Estimates, from a fitted model

ML-estimated thermal conductivity [W m⁻¹ K⁻¹]:
Y2TiSi2Se9, 0.87
Cs4Ni3Sn2I18, 0.405
Cs8TaSn2Br5Cl12, 0.282
Sr3InN3, 2.66
Cs7Hg2F11, 0.66
GaGeTe3 (P-3), 1.02
LiTlS, 1.03
TiCuO2, 3.20
La2Tm4Zn2GeS13, 1.06
Rb2Sn(SeO4)2, 1.29
BeSnP2, 19.3
FeGe6Pt, 4.57
ordered Zn0.5Cd0.5SiP2, 11.6
Ba0.29La0.71B6, 62
CdSnN2, 29.4
Ni5Sb3, 22.8